To the reader: each result here is what a machine-learned model estimates the named functional would give, not a calculation or measurement. Some random noise has been added.

Note that the surrogate r2SCAN meta-GGA solute segregation energy (energy with the dopant at its preferred interface site less that with it in the semiconductor) for one Fe atom in an interstitial position at the interface of YSi on SiGe (001) (remark: an idealized interface) is -2.68 eV.
The table lists the surrogate r2SCAN meta-GGA interfacial segregation energy for the Nb_i defect at the boundary between Si (001) and a film of VN (remark: an idealized interface) as -2.0 eV.
The surrogate HSE06 hybrid DFT value of the pairing energy (neutral pair from neutral constituents, positive = bound) for C on the O site next to Pd on the Ge site (C_O–Pd_Ge) in α-quartz GeO2 (P3121) is 3.13 eV.
Question: For TaN-terminated ε-Fe2N-type Ta2N (-12-11) coated with Sr (111), with 3.9e14 atoms/cm² of Mg at the boundary (remark: not checked against measurements), what is the relaxed separation work (lower of the values for leaving the impurity on the film or on the substrate) in surrogate r2SCAN meta-GGA? Answer: 1.49 J m-2.
The predicted interstitial-to-cluster binding energy for a vacancy decorated with three Ga on adjacent substitutional sites in diamond cubic Si (Fd-3m) after capturing one Nb atom in an interstitial position (remark: all defects neutral), using surrogate HSE06 hybrid DFT, is 1.8 eV.
Using surrogate HSE06 hybrid DFT, we find that the binding energy of the complex for neutral defects (positive = bound) for the (Ru_i + S_Si) complex in zinc blende Si0.5Ge0.5 (long-range-ordered alloy) is 1.0 eV.
As for a single Ni interstitial at the Si (110) face beneath a layer of Er3Si5 (remark: an idealized interface), the best-site segregation energy (interface minus semiconductor interior) with surrogate r2SCAN meta-GGA comes out at about -2.4 eV.
Surrogate HSE06 hybrid DFT puts the cumulative binding energy for a complex of one vacancy and one N and one In on adjoining lattice sites in diamond-cubic Ge (remark: all defects neutral) at about 2.6 eV.
The surrogate HSE06 hybrid DFT binding energy (positive if they attract) (between neutral defects) for the B-S pair (B_Si–S_Si) in zinc-blende SiGe (atomically ordered alloy) is about 1.3 eV.
For the defect in diamond-cubic Ge (Fd-3m) made by adding an extra Zr atom between lattice sites to a vacant site bordered by two N in substitutional positions, surrogate HSE06 hybrid DFT gives the neutral-interstitial binding energy as 5.1 eV.
We consider Cr (110)/rock salt-type NbN (110) with 0.19 ML of O between film and substrate (remark: not checked against measurements), for which the surrogate r2SCAN meta-GGA relaxed adhesion energy (work per area to split the interface, minimized over which surface keeps the impurity) is 3.21 J m-2.
Using surrogate r²SCAN+rVV10, we find that the relaxed separation work (lower of the values for leaving the impurity on the film or on the substrate) for Ca (001)/rhenium diboride-type ReB2 (11-20) with an amount of F equivalent to 0.38 ML between film and substrate (remark: this method has passed no lab check, and failed one on pairs that react) is 3.0 J m-2.
